Estimates, from a fitted model

# ML-estimated band gap [eV]; ML-estimated incompressibility [gigapascals]
NaPt2S3 is 1.52 52
K0.6Na2.4YCl6 is 6.34 19.1
AgLuSe2 is 1.79 58
K0.75Rb0.25Ag3Ru2O6 is 0.70 108
Cs2Hg3I7.7Cl0.3 is 2.48 11.3
HfF3.2H0.8 is 6.60 74
BiFe4O12Sr3 is 1.78 143
BiScSe2Te is 0.38 41.4